# Approximate values from a learned model

Q: What does ML-r2SCAN meta-GGA give for a neutral Vac_Sb center in Si₆Sb₅ (P6₃/mmc) (Sb-rich conditions)?
A: The defect formation energy is 1.86 eV.

Q: What does ML-r2SCAN meta-GGA give for a neutral Vac_O center in strontium metaantimonate (P2₁/c) (O-rich conditions)?
A: The defect formation energy is 3.51 eV.

Q: What does ML-r2SCAN meta-GGA give for a neutral Sr vacancy in SrGe2S2 (Pnma) (Sr-rich)?
A: The defect formation energy is 4.98 eV.

Q: What does ML-r2SCAN meta-GGA give for a neutral Y vacancy in YPd6Al (P4/mmm) (Y-rich)?
A: The defect formation energy is 4.78 eV.

Task: estimate the ML-r2SCAN meta-GGA result for a neutral O vacancy in Ag4Ge3Bi2As3O24 (C2/c) (O-rich).
Answer: defect formation energy 0.45 eV

Task: estimate the ML-r2SCAN+rVV10 result for a neutral Vac_Ag center in Tl₃Zn₆Cu₂AgS₁₂ (P2₁2₁2₁) (Ag-rich conditions).
Answer: defect formation energy 0.85 eV

Q: What does ML-r2SCAN meta-GGA give for a neutral C vacancy in Si2C5 (Pna21) (C-rich)?
A: The defect formation energy is 1.29 eV.

Task: estimate the ML-r2SCAN meta-GGA result for a neutral Rh vacancy in LaRhGe2 (P-1) (Rh-rich).
Answer: defect formation energy 2.13 eV

Task: estimate the ML-r2SCAN+rVV10 result for a neutral Vac_S center in La₄ScS₇ (Cm) (S-rich conditions).
Answer: defect formation energy 4.44 eV

Task: estimate the ML-r2SCAN+rVV10 result for a neutral Te vacancy in Ba2LaTe4 (P21/m) (Te-rich).
Answer: defect formation energy 1.09 eV

Task: estimate the ML-r2SCAN meta-GGA result for a neutral Vac_Sc center in Sc₂AuAl (P4/mmm) (Sc-rich conditions).
Answer: defect formation energy 1.76 eV

Q: What does ML-HSE06 hybrid DFT give for a neutral Vac_O center in La₄Al₂O₉ (P2₁/c) (O-rich conditions)?
A: The defect formation energy is 6.28 eV.

Q: What does ML-r2SCAN meta-GGA give for a neutral Vac_Zr center in RhZr₂Te₆ (P3̄m1) (Zr-rich conditions)?
A: The defect formation energy is 4.76 eV.

Q: What does ML-r2SCAN+rVV10 give for a neutral Vac_Al center in Ba₂SrAlO (P4/mmm) (Al-rich conditions)?
A: The defect formation energy is 0.92 eV.

Task: estimate the ML-r2SCAN+rVV10 result for a neutral Vac_Hg center in HgTl₂Te (R3̄m) (Hg-rich conditions).
Answer: defect formation energy 0.52 eV

Q: What does ML-r2SCAN+U give for a neutral Vac_O center in SrCu₃O₄ (Cmmm) (O-rich conditions)?
A: The defect formation energy is 2.53 eV.

Q: What does ML-r2SCAN meta-GGA give for a neutral Vac_Ru center in Ru₃Ge (Pm3̄m) (Ru-rich conditions)?
A: The defect formation energy is 0.69 eV.

Task: estimate the ML-r2SCAN meta-GGA result for a neutral Vac_As center in GaB₂As₃ (Cc) (As-rich conditions).
Answer: defect formation energy 3.76 eV

Task: estimate the ML-r2SCAN meta-GGA result for a neutral O vacancy in Ti2RuO6 (P-31m) (O-rich).
Answer: defect formation energy 3.70 eV

Task: estimate the ML-r2SCAN meta-GGA result for a neutral Vac_Cu center in Sm₂Pt₅Cu₅ (Cmmm) (Cu-rich conditions).
Answer: defect formation energy 1.02 eV

Q: What does ML-r2SCAN meta-GGA give for a neutral O vacancy in Ti2Ga12SO21 (P3) (O-rich)?
A: The defect formation energy is 4.41 eV.

Task: estimate the ML-r2SCAN meta-GGA result for a neutral Vac_Si center in Ag₂SiTe₄ (I4̄2m) (Si-rich conditions).
Answer: defect formation energy 1.61 eV

Q: What does ML-r2SCAN meta-GGA give for a neutral Vac_Ba center in Ba₂SrPb₃F₁₄ (C2/c) (Ba-rich conditions)?
A: The defect formation energy is 12.21 eV.

Task: estimate the ML-r2SCAN+U result for a neutral Vac_N center in SrMn(NO₃)₂ (R3̄) (N-rich conditions).
Answer: defect formation energy 1.99 eV